## ScPdAgGe2 (001) [P4/nmm, no. 129]
ML-r²SCAN results
surface energy: 0.98 J/m2

## Nb2C (011) (Pnma)/Bi2Al4O9 (001) (Pbam)
ML-r2SCAN+rVV10 results
remark: this method failed a lab check
work of separation: 2.62 J/m²

## Pb0.5Sr0.5SnO3/BiScO3 heterojunction on a (001) CaSnO3 substrate
an ML model of a dielectric-dependent hybrid with spin–orbit coupling results
remark: this method failed a lab check
hole barrier from the first layer into the second: -0.31 eV

## Ta3Pt on amorphous ZrO2
ML-r²SCAN results
remark: a learned potential made the glass; this method failed a lab check
effective work function: 3.97 eV

## La0.5Bi0.5Ga0.5Sc0.5O3/CaSnO3 on NdGaO3(001)
an ML model of a dielectric-dependent hybrid with spin–orbit coupling results
remark: this method failed a lab check
hole barrier from the first layer into the second: 1.67 eV

## Mn3Zr4 [C2/m], (11-2) surface
ML-r²SCAN results
surface energy: 1.71 J/m2

## Ag9PtPd2 [P4/mmm, no. 123]
ML-r²SCAN results
energy of formation: -0.04 eV/atom

## melt-quenched amorphous silicon aluminum titanium oxide (Si0.84Al0.1Ti0.06O1.95)
ML-r²SCAN results
remark: a learned potential made the glass
estimated gap with tail states: 3.64 eV

## Ta4GeIrO14 [Pccn]
ML-r²SCAN results
hole mass: 4.7 m_e

## NbP (101) (I4_1md)/Te (10-10) (P3_121) stack
ML-r2SCAN+rVV10 with HSE06 band edges results
remark: this method failed a lab check
electron barrier: 0.37 eV

## VSr/a-HfSiO4 interface
ML-r²SCAN results
remark: a learned potential made the glass
unrelaxed work of separation: 2.46 J/m²

## amorphous Hf51La29Sc20 oxynitride with 81% N
ML-r2SCAN with HSE06's shift results
remark: a learned potential made the glass; this method failed a lab check
estimated Tauc gap: 2.81 eV

## melt-quenched amorphous SiBON (30.3 at.% Si, 12.4 at.% B, 13.8 at.% O and 43.6 at.% N)
ML-r2SCAN+rVV10 results
remark: a learned potential made the glass
density: 2.72 g/cm³

## In0.625Ga0.375As0.875Sb0.125/Al0.5625Ga0.4375As0.375Sb0.625 on Hg0.25Mg0.75Se(001)
ML-HSE06 with spin–orbit coupling results
remark: this method failed a lab check
hole barrier from the first layer into the second: -0.07 eV

## Gd3Si5/ZnO (000-1) stack
ML-r2SCAN with HSE06 band edges results
remark: this method failed a lab check; 4f levels left out
electron barrier: -0.20 eV

## CdRbCsSiTe4 (010) [I222, no. 23]
ML-r2SCAN+rVV10 results
surface energy: 0.26 J/m2

## amorphous Si23N39H14C24 at 2.728 g/cm³
ML-r2SCAN+rVV10 results
remark: a learned potential made the glass
formation energy: -0.53 eV/atom

## BiRuWO6 [Pmmm]
ML-r2SCAN+U results
bulk modulus: 191 GPa

## Pd2In2Mg4YBa3 (01-15) [P3m1, no. 156]
ML-r²SCAN results
work function: 2.91 eV

## silicon ditelluride [I2_13, no. 199], H interstitial
an ML model of the study of a defect (r2SCAN+rVV10, against HSE06's band edges) results
remark: further charges may be stable
defect's formation energy in mid-gap, under the growth that favours it: 1.52 eV

## AgAlS2O8 [R-3, no. 148]
ML-r2SCAN+U results
estimated band gap: 4.75 eV

## ErMoO4Br [P-1], (001) surface
ML-r2SCAN+U results
remark: 4f levels left out
ionization energy: 7.86 eV

## Ir7Si [Fm-3m], neutral Si vacancy, Si-rich
ML-r²SCAN results
defect formation energy: 2.31 eV

## strontium tellurate [C2/c, no. 15], neutral missing Te atom, Te-rich
ML-r²SCAN results
defect formation energy: 8.90 eV